Q: What does ML-r2SCAN and r2SCAN+rVV10 give for Ca5Sb6S9 (space group P-1)?
A: The electronic dielectric constant is 10.2.

Task: estimate the ML-RPBE result for Gd3Zn3Ga8 (1 0 1) (space group Immm).
Answer: RPBE Ead(CO) -0.65 eV

Q: What does ML-r2SCAN meta-GGA give for a Fe3Pt/Si(100) Schottky contact, with Se segregation?
A: The interfacial energy γ is 1.21 J m-2.

Q: What does ML-r2SCAN meta-GGA give for MnAg3 (1 1 0) (space group Pm-3m)?
A: The WF is 4.20 eV.

Q: What does ML-r2SCAN+rVV10 give for single-layer arsenene supported on Mo(111)?
A: The work of adhesion W_adh for rigid separation is 4.41 J m-2.

Q: What does ML-r2SCAN meta-GGA give for MnMo2As (space group P4/mmm)?
A: The shear modulus G is 82 GPa.

Q: What does ML-r2SCAN+rVV10 give for single-layer SnSe2 supported on Ag(110)?
A: The work of adhesion W_adh for rigid separation is 1.09 J m-2.

Q: What does an ML model of a learned potential give for amorphous lanthanum silicon aluminum oxynitride (La0.7Si0.28Al0.02O0.82N0.547)?
A: The mass density (ρ) is 5.48 g/cc.